Learned estimates of DFT results for real and hypothetical materials (not simulated directly)

ML-r2SCAN+rVV10 gives single-layer ZrNCl/TiTe2 a rigid work of separation of 0.22 J/m^2. ML-r2SCAN+rVV10 predicts that single-layer PdSe2/Ir(110) has a rigid work of separation of 3.27 J/m^2. ML-r2SCAN+rVV10 gives single-layer PtTe2/ZrSiSe a rigid work of separation of 0.32 J/m^2. ML-r2SCAN+rVV10 gives single-layer α-In2Se3 (octahedral In down)/Rh(111) a rigid work of separation of 1.82 J/m^2. ML-r2SCAN+rVV10 predicts that monolayer ZrS3 on AuIn2(111) has a rigid work of separation of 0.45 J/m^2. ML-r2SCAN+rVV10 gives single-layer SnSe2/MoSi2(110) a rigid work of separation of 2.28 J/m^2. ML-r2SCAN+rVV10 gives single-layer PtTe2/Sn(101) a rigid work of separation of 0.53 J/m^2. ML-r2SCAN+rVV10 gives single-layer BiOBr/NbSe2 a rigid work of separation of 0.23 J/m^2. ML-r2SCAN+rVV10 predicts that monolayer Bi2Te3 on Td-MoTe2 has a rigid work of separation of 0.25 J/m^2. ML-r2SCAN+rVV10 predicts that single-layer GaTe/Ni(111) has a rigid work of separation of 1.14 J/m^2. ML-r2SCAN+rVV10 predicts that monolayer PtTe2 on Sb(0001) has a rigid work of separation of 0.31 J/m^2. ML-r2SCAN+rVV10 predicts that monolayer GaSe on Fe(100) has a rigid work of separation of 1.81 J/m^2. ML-r2SCAN+rVV10 gives single-layer SnS2/In(001) a rigid work of separation of 0.86 J/m^2. ML-r2SCAN+rVV10 predicts that single-layer HfS2/Pb(111) has a rigid work of separation of 0.48 J/m^2. ML-r2SCAN+rVV10 predicts that single-layer ZrNCl/Ti2CCl2 has a rigid work of separation of 0.23 J/m^2. ML-r2SCAN+rVV10 gives single-layer InSe/NbN(100) a rigid work of separation of 1.52 J/m^2.